Wherever a method is named below, the value is a machine-learned estimate of what it would give, not a calculation or measurement. Some random noise has been added.

The ML-estimated r2SCAN meta-GGA data give the interface segregation energy (lowest-energy interface site minus semiconductor bulk site) for a single Zr interstitial located at the SiGe(100)/calcium (fcc) boundary (remark: an idealized interface) as -1.00 eV.
This section concerns C on O's site next to Li on Ga's site in β-Ga2O3 (C2/m), whose binding energy (positive if they attract) (between neutral defects) in ML-estimated HSE06 hybrid DFT is about 2.2 eV.
For the dopant segregation energy (best interface site relative to the semiconductor interior, negative if the interface is preferred) for a single Pt interstitial at the tantalum diboride/SiGe(110) interface (remark: an idealized interface), the ML-estimated r2SCAN meta-GGA value is -2.4 eV.
The ML-estimated r2SCAN meta-GGA interface segregation energy for Sn on the Ge sublattice at the Y$_{3}$Si$_{5}$/germanium(110) interface (remark: an idealized interface) is -0.2 eV.
For a system consisting of a Fe–Cl defect pair (Fe_B–Cl_i) in cubic boron nitride (F-43m, #216), the ML-estimated HSE06 hybrid DFT binding energy (positive if they attract) (between neutral defects) is about 2.16 eV.
Here the minimum segregation energy (interface minus semiconductor interior, at the most favourable site) for the HfNi$_{2}$Si$_{2}$/silicon(111) heterointerface hosting one C atom in an interstitial position (remark: an idealized interface) is given by ML-estimated r2SCAN meta-GGA as -1.98 eV.
At the ML-estimated r2SCAN meta-GGA level, the dopant segregation energy (best interface site relative to the semiconductor interior, negative if the interface is preferred) for an interstitial H atom at the interface that germanium(100) forms with Ti$_{5}$Ge$_{3}$ (remark: an idealized interface) is -1.2 eV.
Note that the ML-estimated r2SCAN meta-GGA dopant segregation energy (best interface site relative to the semiconductor interior, negative if the interface is preferred) for Mg at a site normally held by Si at the interface that silicon(110) forms with BaGe$_{6}$ (remark: an idealized interface) is -2.7 eV.
Within ML-estimated r2SCAN+rVV10, the relaxed work of separation (impurity left on the energetically preferred surface) for an interface holding 11.6 Cl atoms per square nanometre between ruthenium aluminide (110) and yttrium diboride (10$\bar{1}$1) (aluminium diboride type) (remark: this method has passed no lab check, and failed one on pairs that react) comes to 0.6 J/m².
According to ML-estimated HSE06 hybrid DFT, the interstitial trapping energy (energy before capture minus energy after, neutral charge states throughout) for the defect in Ge made by adding the Cl_i defect to a vacancy whose nearest neighbours include two In equals 3.22 eV.
Q: What is the ML-estimated r2SCAN+rVV10 relaxed work of adhesion for thallium(0001) on B-terminated tantalum diboride (0001) (aluminium diboride type) with 1.3e15 atoms/cm² of F where the two meet (remark: this method has passed no lab check, and failed one on pairs that react)? A: 0.4 J/m².
The ML-estimated HSE06 hybrid DFT number for the capture energy (drop in energy on adding one neutral interstitial to the neutral cluster) of an interstitial Al atom bound to a monovacancy with three C substituted in its first shell in diamond cubic Si (Fd-3m, #227) is 6.0 eV.
[ML-estimated HSE06 hybrid DFT] The binding energy (positive if they attract) (between neutral defects) for a defect pair of bismuth at the phosphorus position and bismuth at the phosphorus position (Bi_{P}–Bi_{P}) in zinc-blende GaP (F-43m, cubic) is -0.4 eV.
Within the ML-estimated r2SCAN meta-GGA approximation, the segregation energy (best interface site versus semiconductor bulk, negative values favour pile-up) for an interface between lutetium monosilicide and SiGe(100) containing P on the Si sublattice (remark: an idealized interface) takes the value -0.3 eV.
System: an interstitial Na atom at an interface site in the ytterbium/silicon(111) stack (remark: an idealized interface); functional: ML-estimated r2SCAN meta-GGA; bulk-to-interface segregation energy: -1.5 eV.
Turning to substitutional Te on the Ge site sitting between the tantalum (bcc) film and the germanium(100) surface (remark: an idealized interface), the ML-estimated r2SCAN meta-GGA dopant segregation energy (best interface site relative to the semiconductor interior, negative if the interface is preferred) amounts to -2.2 eV.
The ML-estimated r2SCAN+rVV10 value of the interfacial work of separation for a film of aluminum(111) on hafnium oxide (101) (tetragonal zirconia structure) with N at 0.57 monolayer coverage at the interface (remark: this method failed a lab check: a work of adhesion's change between two substrates) is about 2.9 J/m².
